AgGeSbO5 (space group C2/c, no. 15), interstitial Be (Be_i), optimal growth conditions for forming the defect by ML-r2SCAN with HSE06 band edges (remark: further charges may be stable) → defect formation energy with EF halfway between the VBM and CBM 1.93 eV
C12H20N2O5 (space group P-1) by ML-r2SCAN meta-GGA → electron effective mass m* 9.4 m_0